Surrogate-model predictions

[ML-estimated r²SCAN+rVV10] BaCeO₃(001) [Pnma]/HfO₂(100) [P4₂/nmc] junction: work of separation = 2.4 J/m²
[ML-estimated r²SCAN+rVV10] IrSi(011) [Pnma]/TiO₂(101) [P4₂/mnm] junction (remark: this method failed a lab check: work of separation): work of separation = 1.4 J/m²